# Estimates from a network trained on simulations (not simulated directly)

compound; space group; case; functional; remark; result
monoclinic TiO(201)/rhombohedral Bi2Se3(0001); -; -; ML-r2SCAN+rVV10 with HSE06 band edges; this method failed a lab check; Schottky barrier Φ_n -0.78 eV
Pr6Si8Ni7Ge; Immm; (411) surface; ML-r2SCAN; -; WF 3.61 eV
interface of LaGa0.75Sc0.25O3 with SrSnO3 on a (001) NdGaO3 substrate; -; -; an ML model of a dielectric-dependent hybrid with spin–orbit coupling; this method failed a lab check; barrier height for electrons going from LaGa0.75Sc0.25O3 to SrSnO3 -2.46 eV
Sc2MnZn; Fm-3m; (1 1 1) facet; ML-r2SCAN; -; surface formation energy 1.45 J/m^2